Estimated by a model fitted to DFT

cubic PbSe(100) on rhombohedral Ga2O3(10-11) was studied in estimated r²SCAN+rVV10, where its work of separation equals 1.14 J/m².
P3121 IrGe4(10-10) on Fm-3m CoSi2(111) was studied in estimated r²SCAN+rVV10, where its work of separation equals 2.46 J/m².
Within estimated r²SCAN+rVV10, cubic VH2(110) on cubic Laves phase LuIr2(110) is found to have a work of separation of 3.89 J/m².
Within estimated r²SCAN+rVV10, Fm-3m Ag(110) on Pm-3m YZn(100) is found to have a work of separation of 2.43 J/m².
P4/nmm ZrS(001) on Fm-3m Ir(111) was studied in estimated r²SCAN+rVV10, where its work of separation equals 2.95 J/m².
Within estimated r²SCAN+rVV10, Ru(0001) on Bi2O3(−101) (bismite structure) (remark: this method failed a lab check: a work of adhesion's change between two substrates) is found to have a work of separation of 1.4 J/m².
Within estimated r²SCAN+rVV10, body-centered cubic Li(100) on Cu3Au-type VIr3(100) is found to have a work of separation of 3.31 J/m².
Im-3m Cs(100) on Fm-3m LaSe(100) was studied in estimated r²SCAN+rVV10, where its work of separation equals 0.27 J/m².
Pu2C3-type Y2C3(100) on cubic Ir(100) was studied in estimated r²SCAN+rVV10, where its work of separation equals 3.63 J/m².
Within estimated r²SCAN+rVV10, hexagonal Ti(0001) on cubic LiZn(100) is found to have a work of separation of 2.48 J/m².
Within estimated r²SCAN+rVV10, hexagonal VP(10-10) on trigonal Hf2N2S(0001) (remark: this method failed a lab check: work of separation) is found to have a work of separation of 1.22 J/m².
Fm-3m NaI(110) on Fddd Sc2S3(001) was studied in estimated r²SCAN+rVV10, where its work of separation equals 0.47 J/m².
Within estimated r²SCAN+rVV10, hexagonal MnSb(10-11) on monoclinic MgV2O6(001) (remark: this method failed a lab check: work of separation) is found to have a work of separation of 0.94 J/m².
Within estimated r²SCAN+rVV10, B2 TbZn(100) on rhombohedral PdCoO2(01-12) is found to have a work of separation of 3.81 J/m².
hexagonal Pd2Ge(10-10) on bct In(101) was studied in estimated r²SCAN+rVV10, where its work of separation equals 2.06 J/m².
orthorhombic Pd2B(101) on tetragonal Pd4S(100) was studied in estimated r²SCAN+rVV10, where its work of separation equals 3.8 J/m².
Within estimated r²SCAN+rVV10, CsCl-type PrMg(110) on cubic Si(100) (remark: this method failed a lab check: work of separation) is found to have a work of separation of 2.68 J/m².
Within estimated r²SCAN+rVV10, α-Bi2Ti4O11(20-1) on trigonal Pr2O3(0001) is found to have a work of separation of 1.05 J/m².
Within estimated r²SCAN+rVV10, Pnna BiNbO4(110) on P-1 Te3SeO8(001) is found to have a work of separation of 0.5 J/m².
Within estimated r²SCAN+rVV10, rhombohedral Sb(0001) on scheelite-type CaWO4(001) (remark: this method failed a lab check: work of separation) is found to have a work of separation of 0.31 J/m².
trigonal MgBr2(0001) on trigonal Ag2BaS2(0001) was studied in estimated r²SCAN+rVV10, where its work of separation equals 0.34 J/m².
Within estimated r²SCAN+rVV10, cubic Fe4N(100) on cubic TiN(100) is found to have a work of separation of 3.11 J/m².
CsCl-type TiTc(110) on hexagonal NiAs(10-10) was studied in estimated r²SCAN+rVV10, where its work of separation equals 3.26 J/m².
Pnma CoB(001) on Pm-3m PdCu3(100) was studied in estimated r²SCAN+rVV10, where its work of separation equals 3.84 J/m².